Surrogate-model predictions

Q: What does estimated r2SCAN+rVV10 give for YRh2 (100) [Fd-3m] deposited on Hf2Ge (101) [I4/mcm]?
A: The work of separation is 3.7 J/m².